Calculated results with some random noise added

At the approximate HSE06 hybrid DFT level, C on O's site next to Ge on Al's site in α-Al2O3 [R-3c] (remark: C_O–Ge_Al(+4) may not be converged; C_O–Ge_Al(+3) has rearranged away from the named sites; the host may rearrange around C_O–Ge_Al(+4)) shows a (+3/+4) thermodynamic transition level above the valence band edge of 1.21 eV.

At the approximate HSE06 hybrid DFT level, a N–Sc defect pair (N_O–Sc_Hf) in ordered Hf0.5Zr0.5O2 [Pc] (ordered mixed crystal) shows a (0/+1) thermodynamic transition level above the valence band edge of 1.59 eV.

According to approximate HSE06 hybrid DFT, a Ga–O defect pair (Ga_As–O_As) in zinc-blende gallium monoarsenide (remark: the host may rearrange around Ga_As–O_As(-3); at or just beyond a band edge in HSE06) has a (-3/-1) thermodynamic transition level above the valence band edge of 1.5 eV.

At the approximate HSE06 hybrid DFT level, a Cl–F defect pair (Cl_S–F_S) in 2H-molybdenum(IV) sulfide [P63/mmc] shows a (-1/0) thermodynamic transition level above the valence band edge of 1.73 eV.

At the approximate HSE06 hybrid DFT level, a Ga–vacancy defect pair (Ga_Al–Va_N) in wurtzite aluminium nitride [P63mc] shows a (-2/-1) thermodynamic transition level above the valence band edge of 5.07 eV.

According to approximate HSE06 hybrid DFT, an Al–Si defect pair (Al_Hf–Si_Hf) in polar orthorhombic hafnium dioxide [Pca21] (remark: the host may rearrange around Al_Hf–Si_Hf(+1)) has a (0/+1) thermodynamic transition level above the valence band edge of 0.72 eV.